Estimates, from a fitted model

# ML-estimated direct gap [eV]; ML-estimated enthalpy of formation [eV/at.]; ML-estimated band gap energy [electronvolts]
BaAsO3, 4.77 -2.41 4.25
SrAg2GeSe4, 1.32 -0.77 1.38
SrV3Te7, 0.32 -0.65 0.07
TaMn2F9, 4.95 -3.16 5.00
La0.84Bi1.16S3, 1.46 -1.20 1.06
TlRb2I5, 2.22 -1.03 2.03
NaBaAsS4, 2.99 -1.16 2.89
Cs2AgErBr0.8I5.2, 3.46 -1.53 3.37